Surrogate-model predictions for real and hypothetical materials (not simulated directly):

ML-HSE06 run on lanthanum disilicate (La2Si2O7) (space group P-1), S on the O site (SO) (remark: further charges may be stable) finished: transition level above valence band (+1/0) = 1.56 eV
ML-HSE06 run on Sc4SiO8 (space group C2/m), As on the Si site (AsSi) (remark: further charges may be stable) finished: transition level above valence band (+1/0) = 3.47 eV
ML-r²SCAN with HSE06 band edges run on AgCaSb (space group Pnma), La on the Ca site (LaCa) (remark: further charges may be stable) finished: transition level above valence band (+1/0) = 0.35 eV
ML-r²SCAN with HSE06 band edges run on huntite (CaMg3C4O12), Al on the Mg site (AlMg) (remark: further charges may be stable) finished: transition level above valence band (+1/0) = 5.75 eV